Estimates for ideal, clean interfaces

formula; functional; remark; W_sep [J m-2]
Pm-3m ZrRu(110) on P63/mmc Na3As(10-10); ML-predicted r²SCAN+rVV10; this method failed a lab check: work of separation; 1.23
Bi(0001)/Ga-terminated Ti2GaC(0001) (211 MAX structure) interface; ML-predicted r²SCAN+rVV10; this method has passed no lab check, and failed one on pairs that react; 0.77
P4/mmm BaNb4O6(001) on P42/mnm FeF2(001); ML-predicted r²SCAN+rVV10; this method failed a lab check: work of separation; 1.42
cubic NbN(100)/tetragonal Ta4N5(100) stack; ML-predicted r²SCAN+rVV10; -; 2.33